The following values are all machine-learning estimates of the named functional's results, rather than calculations or measurements. Some random noise has been added.

In surrogate r2SCAN, the relaxed work of adhesion associated with Cu(111) on Pd2Si(10-11) (Fe2P structure) with C at an areal density of 11.7 nm^-2 where the two meet (remark: not checked against measurements) is about 1.11 J/m².
In this work, the relaxed work of separation for the interface between Ag(111) and TiN(001) (rock salt structure) containing a sheet density of 1.0e15 N atoms per cm² (remark: not checked against measurements) at the surrogate r2SCAN level is about 0.1 J/m2.
When the PtSn/Si(110) interface with Ru at an interstitial site (remark: an idealized interface) is treated with surrogate r2SCAN, the segregation energy (energy change on moving the dopant from inside the semiconductor to its most stable interface site) is about -2.2 eV.
Result for Rh(111) on Li3PO4(110) (lithiophosphate structure) with B at 2.6 atoms per nm² where the two meet (remark: not checked against measurements), surrogate r2SCAN level, relaxed work of separation: about 0.7 J/m².
We consider an extra Pt atom between lattice sites at the plane of contact between Li and Ge(110) (remark: an idealized interface), for which the surrogate r2SCAN interface segregation energy is -2.64 eV.
The surrogate HSE06 binding energy for the Li_i defect with a single Te atom replacing O as its nearest neighbour in β-Ga2O3 (remark: all defects neutral) is about -0.4 eV.
Using surrogate HSE06, we find that the total neutral-cluster binding energy for the vacancy-dopant cluster BeS2V in silicon is about 7.2 eV.
The surrogate HSE06 prediction for the pair binding energy (energy of the isolated neutral defects minus that of the neutral pair) of one H atom in place of a host O atom with the Ni interstitial as its nearest neighbour in bixbyite In2O3 is 1.6 eV.
